Estimates for ideal, clean interfaces

a fluorite-type PtIn₂ (111)/TiO₂ (101) (P4₂/mnm) stack was studied in estimated r2SCAN+rVV10 (remark: this method failed a lab check: work of separation), where its work of separation equals 0.71 J/m². Within estimated r2SCAN+rVV10, a L12 HfIr₃ (110)/rhombohedral Sr₂NI (0001) stack (remark: this method failed a lab check: work of separation) is found to have a work of separation of 0.68 J/m². a fcc Pb (111)/cubic ScAl₃ (100) stack was studied in estimated r2SCAN+rVV10, where its work of separation equals 1.48 J/m². a L12 NbRh₃ (111)/cubic SrF₂ (111) stack was studied in estimated r2SCAN+rVV10 (remark: this method failed a lab check: work of separation), where its work of separation equals 0.75 J/m². Within estimated r2SCAN+rVV10, a zinc-blende ZnTe (110)/tetragonal CuGaS₂ (110) stack is found to have a work of separation of 0.36 J/m². Im-3m Fe(110) on Pnma TiSi(110) was studied in estimated r2SCAN+rVV10, where its work of separation equals 3.5 J/m². P63/mcm Sc5Si3(10-10) on Pm-3n V3Sb(110) was studied in estimated r2SCAN+rVV10, where its work of separation equals 4.16 J/m². Within estimated r2SCAN+rVV10, a cubic SrO (100)/perovskite YCrO₃ (100) stack is found to have a work of separation of 1.07 J/m². Pm-3n V3Si(110) on Fm-3m Co(100) was studied in estimated r2SCAN+rVV10, where its work of separation equals 4.75 J/m². a B2 YAg (111)/hexagonal MoTe₂ (0001) stack was studied in estimated r2SCAN+rVV10 (remark: this method failed a lab check: work of separation), where its work of separation equals 1.11 J/m². Within estimated r2SCAN+rVV10, a rhombohedral Bi₄Se₃ (0001)/cubic V₃Ge (111) stack is found to have a work of separation of 2.88 J/m². Within estimated r2SCAN+rVV10, a hexagonal TiB₂ (101̄1)/tetragonal MnF₂ (100) stack (remark: this method failed a lab check: work of separation) is found to have a work of separation of 1.26 J/m². Within estimated r2SCAN+rVV10, a cubic LaSn₃ (100)/tetragonal SnF₄ (001) stack (remark: this method failed a lab check: work of separation) is found to have a work of separation of 2.82 J/m². Within estimated r2SCAN+rVV10, a trigonal Ta₂C (0001)/tetragonal Co₂B (110) stack is found to have a work of separation of 5.45 J/m². a cubic Na₂Se (110)/pyrite-type RuTe₂ (100) stack was studied in estimated r2SCAN+rVV10, where its work of separation equals 0.43 J/m². P63/mmc ZrNi3(0001) on Pbcm PbO(100) was studied in estimated r2SCAN+rVV10 (remark: this method failed a lab check: work of separation), where its work of separation equals 1.26 J/m². P-6m2 MoP(10-11) on Fm-3m HfO2(110) was studied in estimated r2SCAN+rVV10 (remark: this method failed a lab check: work of separation), where its work of separation equals 1.74 J/m². Within estimated r2SCAN+rVV10, a cubic CaO (100)/tetragonal AlGaAs₂ (100) [zincblende (110)] stack is found to have a work of separation of 0.8 J/m². Within estimated r2SCAN+rVV10, a fcc Pd (111)/cubic ZrMo₂ (110) stack is found to have a work of separation of 5.14 J/m². Within estimated r2SCAN+rVV10, a cubic LaRu₂ (110)/hexagonal NbB₂ (101̄1) stack is found to have a work of separation of 3.9 J/m². an orthorhombic CrB (010)/L-Mg₂NF (001) stack was studied in estimated r2SCAN+rVV10 (remark: this method failed a lab check: work of separation), where its work of separation equals 3 J/m². Within estimated r2SCAN+rVV10, a rhombohedral RbNdSe₂ (0001)/cubic BaF₂ (110) stack is found to have a work of separation of 0.3 J/m². P42/mnm SnO2(110) on I4/mmm Ca4Sb2O(001) was studied in estimated r2SCAN+rVV10, where its work of separation equals 1.09 J/m². Within estimated r2SCAN+rVV10, a hexagonal Cd (0001)/bcc V (100) stack is found to have a work of separation of 2.39 J/m². Within estimated r2SCAN+rVV10, the SrMoO₄ (112)/W (110) interface (remark: this method failed a lab check: a work of adhesion's change between two substrates) is found to have a work of separation of 1.2 J/m². Within estimated r2SCAN+rVV10, a cubic ZnSe (110)/cubic RbCl (110) stack is found to have a work of separation of 0.27 J/m². Within estimated r2SCAN+rVV10, Pm-3m HoTl(111) on Fd-3m Si(100) (remark: this method failed a lab check: work of separation) is found to have a work of separation of 2.6 J/m². Within estimated r2SCAN+rVV10, a monoclinic TiO (201̄)/cubic Pd₃Sn (100) stack is found to have a work of separation of 3.13 J/m². Within estimated r2SCAN+rVV10, a monoclinic Ga₂Se₃ (010)/perovskite YScO₃ (100) stack is found to have a work of separation of 1.13 J/m². a hexagonal Tb (101̄0)/hexagonal Nd₂O₃ (011̄1) stack was studied in estimated r2SCAN+rVV10 (remark: this method failed a lab check: work of separation), where its work of separation equals 1.74 J/m². Within estimated r2SCAN+rVV10, a hexagonal VP (101̄0)/tetragonal AuI (001) stack (remark: this method failed a lab check: work of separation) is found to have a work of separation of 0.32 J/m². Within estimated r2SCAN+rVV10, a TaN (101̄0) (P6̄2m)/orthorhombic ZrTe₅ (021) stack is found to have a work of separation of 1.84 J/m².